a-As31Sb9S35Ga25 / ML-HSE06 (remark: a learned potential made the glass) / estimated electronic band gap ignoring tail states 2.00 eV
amorphous Si60Al33W7 oxynitride with 30% N / ML-HSE06 (remark: a learned potential made the glass) / estimated electronic band gap taking tail states into account 4.02 eV
amorphous 41.8Ga2O3–58.2TiO2 (mol%) / ML-r2SCAN (remark: a learned potential made the glass) / estimated electronic band gap taking tail states into account 3.13 eV
amorphous Ti48Si37Y15 oxide / ML-r2SCAN (remark: a learned potential made the glass) / estimated electronic band gap taking tail states into account 3.12 eV
a-As18Sb8Se52Te22 / ML-HSE06 (remark: a learned potential made the glass) / estimated electronic band gap ignoring tail states 1.66 eV
a-Si36Ge6Te38Se20 / ML-HSE06 (remark: a learned potential made the glass) / estimated electronic band gap ignoring tail states 1.96 eV
amorphous Ti80Si20 oxide / ML-HSE06 (remark: a learned potential made the glass) / estimated electronic band gap taking tail states into account 3.96 eV
amorphous 40Ta2O5–33.9La2O3–26.1SrO (mol%) / ML-r2SCAN (remark: a learned potential made the glass) / estimated electronic band gap taking tail states into account 4.03 eV